Estimated by a model fitted to DFT

formula, space group, system, functional, result
wurtzite GaN, P63mc, interstitial K as a nearest neighbour of a single Fe atom replacing Ga, ML-estimated HSE06, stabilization energy of the pair in Fe_Ga(0) + K_i(+1) → Fe_Ga–K_i(+1) 0.11 eV
β-Ga2O3, C2/m, Se_O substitutional defect in the first coordination shell of an extra Ga atom between lattice sites, surrogate HSE06, defect-pair binding energy for Se_O(0) + Ga_i(+3) → Se_O–Ga_i(+3) 0.37 eV
alpha-quartz SiO2, P3221, Mg_Si-Cu_i pair, ML-predicted HSE06, charge-conserving binding energy for Mg_Si(0) + Cu_i(+2) → Mg_Si–Cu_i(+2) 1.98 eV
monoclinic HfO2, -, I-on-O substitution as a nearest neighbour of an interstitial Cu atom, ML-predicted HSE06, pair binding energy at total charge +2 0.34 eV
monoclinic ZrO2, -, B in place of one Zr atom next to Se in place of one O atom, ML-predicted HSE06, binding energy associated with B_Zr(-1) + Se_O(+2) → B_Zr–Se_O(+1) 2.65 eV
4H-SiC, P63mc, "P on C's site next to interstitial vanadium (V, which isn't a vacancy)", estimated DFT-HSE06, E_b for Fermi level in the middle of the gap (positive if bound) -0.17 eV
wurtzite AlN, -, interstitial H next to interstitial Ni, surrogate HSE06, binding energy (positive if they attract) (H_i(+1) + Ni_i(+1) → H_i–Ni_i(+2)) -0.48 eV
h-BN, P63/mmc, In on B's site next to O on N's site, estimated HSE06, binding energy at E_F = mid-gap 1.55 eV
Si-I, -, complex of nitrogen in place of one silicon atom and a Pd_Si substitution, surrogate HSE06, binding energy for E_F pinned at mid-gap 1.55 eV
bixbyite Y2O3, -, Ga on Y's site next to Hf on Y's site, ML-predicted HSE06, complex binding energy for total charge -2 0.41 eV
"Hf0.5Zr0.5O2 in hafnia's polar orthorhombic form, with Hf and Zr in alternate (001) planes", -, Ag_Hf-V_O pair, ML-predicted HSE06, binding energy (positive if they attract) (Ag_Hf(-3) + v_O(+2) → Ag_Hf–v_O(-1)) 2.22 eV
bixbyite In2O3, Ia-3, nearest-neighbour pair of one C atom in place of a host O atom and a single Ni atom replacing In, ML-estimated HSE06, complex binding energy with E_F at the host's own trapped hole's level 1.66 eV
MgO, Fm-3m, Ba_Mg-Li_i pair, ML-estimated HSE06, binding energy at E_F = mid-gap 0.07 eV
hexagonal La2O3, P-3m1, Co interstitial beside a Zr atom occupying a La site, ML-HSE06, pair binding energy (Zr_La(+1) + Co_i(+3) → Zr_La–Co_i(+4)) 0.23 eV
diamond (C), -, complex of H at an interstitial site and the Zn_C substitutional defect at nearest-neighbour separation, ML-predicted HSE06, binding energy (positive if they attract) (Zn_C(-1) + H_i(0) → Zn_C–H_i(-1)) 3.47 eV
beta-Si3N4, -, Ca_Si-Nb_Si complex, ML-estimated HSE06, binding energy (positive if they attract) (Ca_Si(-2) + Nb_Si(0) → Ca_Si–Nb_Si(-2)) 0.36 eV
zinc-blende InP, -, single Cu interstitial as a nearest neighbour of Ge occupying one In site, ML-predicted HSE06, binding energy of the pair in charge state 0 -0.24 eV
"SiGe, ordered as zinc blende (the real alloy is random)", -, nearest-neighbor pair of a Ni_i interstitial and carbon at a germanium site, estimated HSE06, binding energy (positive if they attract) (between neutral defects) 0.21 eV
α-Al2O3, -, complex of a germanium atom occupying an aluminum site and substitutional nickel on the aluminum sublattice, ML-HSE06, fixed-charge binding energy for Ge_Al(+1) + Ni_Al(0) → Ge_Al–Ni_Al(+1) 0.05 eV
rutile SnO2, P42/mnm, complex of substitutional Lu on the Sn sublattice and Ta at a Sn site, surrogate HSE06, energy released by the reaction Lu_Sn(-1) + Ta_Sn(+1) → Lu_Sn–Ta_Sn(0) 0.72 eV
2H-WSe2, -, "nearest-neighbor pair of an extra, interstitial Na atom and a Li interstitial", surrogate HSE06, binding energy when E_F lies at mid-gap -0.37 eV